Estimates, from a fitted model

ML-estimated static dielectric constant:
Eu3Ga3O12Tb2: 14.2
Sr4YB3O10 (space group Cm, #8): 10.5
Sr0.33Ca0.67MnO3: 36.5
Ni2H4Br2O9: 5.9
Sr2GaSbO6: 17.1
Sb(BO2)3 (space group C2, #5): 7.5
NaMgVO4: 8.0
Mn2S3O8: 7.5
BaV2O5: 10.2
SrSiTeO6: 8.7
Ca4GdCo3O10: 14.9
V2Se5 (space group C2/c, #15): 14.5
NaOsO2.7S0.3: 17.3
BiNaO8SW (space group I41/a): 23.2
Sr2PtF8: 6.5
NdO3Y: 21.9
Sr5Ta4S15: 38.5
RbSr6CaV7O25: 9.9
Tl3AsTe3: 30.8
La4Si7Ni6O26: 10.6
LiNi0.9Zn0.1PO4: 7.5
Co2GeS4 (space group Fd-3m): 16.3
Mg0.4704Sr0.0196Fe0.483Ti0.027O: 14.8
KV0.51Nb0.49Te3: 15.1
La6Ge2O5S8: 16.8
CuO7Sr2Ti2: 25.4
GdNbSiO6: 19.7
Ca0.92Sr0.08MnO3: 39.8
CaSi2BaO6: 9.8
LiMg0.86Zn0.14PO4: 7.2
Ta2Pb2Se4O15: 38.3
RbVN2: 15.0